These calculated values have been blurred a little, so none is exact

With approximate HSE06, we obtain for C on the N site paired with Mg replacing a B atom in bulk hexagonal BN (remark: C_N–Mg_B(-2) has rearranged away from the named sites) an energy released by the reaction C_N(-1) + Mg_B(-1) → C_N–Mg_B(-2) of 0.21 eV. Calculations on a nearest-neighbor pair of a nitrogen atom occupying an oxygen site and gallium replacing a silicon atom in alpha-quartz SiO2 with approximate HSE06 (remark: the host may rearrange around Ga_Si–N_O(+3); Ga_Si–N_O(+3) may not be converged) yield a +3/+1 level, VBM-referenced of 1.22 eV. With approximate HSE06, we obtain for Ti replacing a Zr atom beside C on the O site in monoclinic ZrO2 (space group P21/c) a charge-neutral pair binding energy of 1.12 eV. With approximate HSE06, we obtain for Sr on Hf's site next to Y on Hf's site in polar orthorhombic HfO2 a charge-neutral pair binding energy of 0.65 eV. Calculations on interstitially diffusing Zr carrying total charge +4 in YOF (rhombohedral) with approximate r2SCAN (remark: In r2SCAN the search met a form with two or more host atoms on other elements' sites, 3.4 eV under the path's top; The lowest form's or the saddle's largest moves, in the smaller cell and then in HSE06, add up to over 0.8 Å, so HSE06's value is less sure) yield a migration barrier (within the (0 0 1) plane) of 3.94 eV. With approximate HSE06, we obtain for Ti occupying one Si site directly beside a single O interstitial in 4H-SiC a binding energy of the neutral pair of 1.46 eV. Calculations on the P-on-C substitution with substitutional Si on the C site as its nearest neighbour in C (space group Fd-3m) with approximate HSE06 yield a binding energy (positive if they attract) (P_C(0) + Si_C(0) + e⁻ → P_C–Si_C(-1)) of -1.4 eV. Calculations on a H interstitial beside a N atom occupying an As site in zinc-blende GaAs with approximate HSE06 yield a binding energy, neutral complex from neutral partners of 1.22 eV. With approximate HSE06, we obtain for Ga substituting for Si paired with an extra, interstitial O atom in zinc-blende SiGe (an ordered alloy) a binding energy for E_F pinned at the conduction band's bottom of -0.25 eV. With approximate HSE06, we obtain for the La_Ca-V_Ca pair in fluorite CaF2 (remark: at or just beyond a band edge in HSE06) a thermodynamic charge transition level (-1/-2) from the valence band of 9.85 eV. Calculations on Li on Ga's site next to Zn on Ga's site in β-Ga2O3 with approximate HSE06 yield a complex binding energy for total charge -3 of -0.82 eV. With approximate HSE06, we obtain for interstitial Cu in charge state +1 in rhombohedral LaAlO3 a migration barrier (in all three dimensions) of 1.31 eV.